Provenance: each value below was estimated by a machine-learned model emulating the named method, and none was calculated or measured. Some random noise has been added.

Going by ML-estimated r2SCAN, the segregation energy (best interface site versus semiconductor bulk, negative values favour pile-up) for an extra Pd atom between lattice sites at the NbGe2/SiGe(110) interface (remark: an idealized interface) should be about -1.56 eV.
This section concerns an interface holding 1/4 ML of C between Co(0001) and X1 oxyorthosilicate-type La2SiO5(100) (remark: not checked against measurements), whose relaxed work of separation (impurity left on the energetically preferred surface) in ML-estimated r2SCAN is 1.00 J/m².
With the ML-estimated HSE06 functional, the association energy (energy released on pairing, with all species neutral) for Nb at an interstitial site paired with the Ru_i defect at nearest-neighbour distance in SiGe, ordered as zinc blende (the real alloy is random) works out to 1.1 eV.
Density functional theory with ML-estimated HSE06 puts the neutral binding energy (referenced to the two isolated neutral defects, positive if pairing is favoured) for the O-on-Se substitution adjacent to S occupying one Se site in bulk 2H-WSe2 at about 0.5 eV.
With ML-estimated r2SCAN, the dopant segregation energy for an interstitial Ta atom placed at the Er5Si3 (Mn5Si3 type)-on-SiGe(001) interface (remark: an idealized interface) is -2.73 eV.
The ML-estimated HSE06 functional places the association energy (energy released on pairing, with all species neutral) for the nearest-neighbour pair of an extra Zr atom between lattice sites and the Se_Si substitutional defect in SiGe, ordered as zinc blende (the real alloy is random) at 1.26 eV.
In the ML-estimated HSE06 description of Te occupying one S site paired with O occupying one S site at nearest-neighbour distance in ZnS (F-43m), the neutral-pair binding energy is 0.78 eV.
